Compound; Space group; Method; Shear modulus [GPa]
Ti2Zn; I4/mcm; ML-DFT (r2SCAN); 44.1